amorphous Sn72Hf21Ga7 oxide; ML-r2SCAN+rVV10 (remark: a learned potential made the glass); formation energy -2.2 eV/atom
amorphous Pd–B–P–N (11 at.% Pd, 79 at.% B, 4 at.% P and 6 at.% N); ML-r2SCAN meta-GGA (remark: a learned potential made the glass); formation energy 0.0 eV/atom
amorphous AlLaON (35.4 at.% Al, 13.1 at.% La, 8.7 at.% O and 42.7 at.% N); ML-r2SCAN+rVV10 (remark: a learned potential made the glass); formation energy -1.8 eV/atom
amorphous Sb–Te–S (57 at.% Sb, 12 at.% Te and 31 at.% S); ML-r2SCAN+rVV10 (remark: a learned potential made the glass); formation energy 0.0 eV/atom
amorphous Sn–Se–S (10 at.% Sn, 85 at.% Se and 5 at.% S); ML-r2SCAN+rVV10 (remark: a learned potential made the glass); formation energy 0.0 eV/atom
amorphous Ni46Ir32N15Si7; ML-r2SCAN meta-GGA (remark: a learned potential made the glass); formation energy 0.1 eV/atom
amorphous Y44N26Zr21Al9 oxide; ML-r2SCAN+rVV10 (remark: a learned potential made the glass); formation energy -3.3 eV/atom
amorphous Ta86Ba5B5Cr4 oxynitride with 20% N; ML-r2SCAN+rVV10 (remark: a learned potential made the glass); formation energy -2.7 eV/atom
amorphous indium aluminum tantalum oxide (Al/(In+Al+Ta) = 0.31, Ta/(In+Al+Ta) = 0.11); ML-r2SCAN+rVV10 (remark: a learned potential made the glass); formation energy -2.4 eV/atom
amorphous In–B–H (59 at.% In, 12 at.% B and 29 at.% H, density 2.341 g/cm³); ML-r2SCAN+rVV10 (remark: a learned potential made the glass); formation energy 0.1 eV/atom
amorphous Co–Al–Si (67 at.% Co, 13 at.% Al and 20 at.% Si); ML-r2SCAN meta-GGA (remark: a learned potential made the glass); formation energy -0.2 eV/atom
amorphous Fe81Co8Nb11; ML-r2SCAN meta-GGA (remark: a learned potential made the glass); formation energy 0.1 eV/atom
amorphous B32Al29Zr26Ni13 oxide; ML-r2SCAN+rVV10 (remark: a learned potential made the glass); formation energy -3.0 eV/atom
amorphous tin magnesium zinc hafnium oxide (Mg/(Sn+Mg+Zn+Hf) = 0.17, Zn/(Sn+Mg+Zn+Hf) = 0.1, Hf/(Sn+Mg+Zn+Hf) = 0.06); ML-r2SCAN+rVV10 (remark: a learned potential made the glass); formation energy -2.0 eV/atom
amorphous gallium hafnium oxide (Hf/(Ga+Hf) = 0.2); ML-r2SCAN+rVV10 (remark: a learned potential made the glass); formation energy -2.4 eV/atom
amorphous SiCaON (25.9 at.% Si, 16.5 at.% Ca, 36.3 at.% O and 21.3 at.% N); ML-r2SCAN+rVV10 (remark: a learned potential made the glass); formation energy -2.4 eV/atom
amorphous WGeZrON (16 at.% W, 9.3 at.% Ge, 3.8 at.% Zr, 64.5 at.% O and 6.4 at.% N); ML-r2SCAN+rVV10 (remark: a learned potential made the glass); formation energy -2.1 eV/atom
amorphous aluminum lutetium magnesium oxide (Lu/(Al+Lu+Mg) = 0.16, Mg/(Al+Lu+Mg) = 0.15); ML-r2SCAN+rVV10 (remark: a learned potential made the glass); formation energy -3.3 eV/atom
amorphous tantalum silicon yttrium aluminum oxide (Si/(Ta+Si+Y+Al) = 0.23, Y/(Ta+Si+Y+Al) = 0.11, Al/(Ta+Si+Y+Al) = 0.05); ML-r2SCAN+rVV10 (remark: a learned potential made the glass); formation energy -3.1 eV/atom
amorphous lanthanum silicon oxide (Si/(La+Si) = 0.46); ML-r2SCAN+rVV10 (remark: a learned potential made the glass); formation energy -3.5 eV/atom
amorphous BaAlYON (29.8 at.% Ba, 15.7 at.% Al, 3.4 at.% Y, 36.3 at.% O and 14.8 at.% N); ML-r2SCAN+rVV10 (remark: a learned potential made the glass); formation energy -2.5 eV/atom
amorphous Si86P14 oxynitride with 5% N; ML-r2SCAN+rVV10 (remark: a learned potential made the glass); formation energy -2.8 eV/atom
amorphous Co–Nb–Ta (91 at.% Co, 6 at.% Nb and 3 at.% Ta); ML-r2SCAN meta-GGA (remark: a learned potential made the glass); formation energy 0.1 eV/atom
amorphous indium zinc tungsten oxide (Zn/(In+Zn+W) = 0.17, W/(In+Zn+W) = 0.1); ML-r2SCAN+rVV10 (remark: a learned potential made the glass); formation energy -1.8 eV/atom